crystal	space group	case	functional	remark	result
Sr$_{7}$GeN$_{6}$	#60	Sm$_{Sr}$ defect	ML-DFT-HSE06	further charges may be stable; 4f levels left out	(0/+1) level relative to the valence band maximum 2.19 eV
crystalline MoNi on amorphous HfO2	-	-	ML-DFT-r2SCAN	a learned potential made the glass	W$_{sep}$ (unrelaxed) 2.63 J/m2
IrAuPt	P3m1	-	ML-DFT-r2SCAN	-	free-carrier plasma frequency 6.49 eV
La$_{2}$Ge$_{7}$SbPd$_{8}$	#65	-	ML-DFT-PBEsol	-	E$_{form}$ -0.64 eV atom⁻¹
(1 0 1) Pt$_{3}$PdSe$_{4}$ surface	#84	-	ML-DFT-r2SCAN	-	γ$_{surf}$ 0.88 J/m2
Si0.5Ge0.5/Ge on Si0.75Ge0.25(001)	-	-	ML-HSE06 + spin-orbit coupling	this method failed a lab check	E$_{c}$(Ge) - E$_{c}$(Si$_{0.5}$Ge$_{0.5}$) 0.21 eV
(0 0 1) ordered MgS$_{0.5}$Se$_{0.5}$ surface	#122	from the bulk band edges	ML-DFT-HSE06	-	E$_{vac}$ − E$_{VBM}$ 7.04 eV
Nb$_{4}$NiMgO$_{12}$	#38	-	ML-DFT-r2SCAN	-	E$_{form}$ -2.73 eV atom⁻¹
Cr$_{4}$KS$_{8}$	#166	-	ML-r2SCAN+D4	-	bulk modulus B 29.1 GPa
Cr$_{3}$Zn$_{2}$MgO$_{8}$	#166	-	ML-r2SCAN+U	without LO-TO splitting	highest optical phonon frequency at Γ 681 1/cm
monolayer BiOBr on Rh(100)	-	-	ML-r2SCAN+rVV10	-	W$_{ad}$ (unrelaxed) 0.76 J/m2
Lu$_{12}$Pr$_{4}$C$_{3}$N$_{9}$	#12	-	ML-DFT-PBEsol	4f levels left out	estimated energy gap 0.00 eV
PuZrI2Cl2F2	P-1, #2	-	ML-r2SCAN+rVV10	-	E$_{form}$ -2.53 eV atom⁻¹
Mn$_{4}$CdO$_{5}$	#92	Mn$_{i}$ defect, in the growth limit that most favours this defect	ML-r2SCAN with HSE06 band edges	further charges may be stable	formation energy with the Fermi level at midgap 1.65 eV
ZnCa$_{2}$As$_{2}$	#36	-	ML-DFT-r2SCAN	-	bulk modulus B 51.6 GPa
TlPbLaSi3O9	P-1	-	ML-DFT-r2SCAN	without LO-TO splitting	highest optical phonon frequency at Γ 1090 1/cm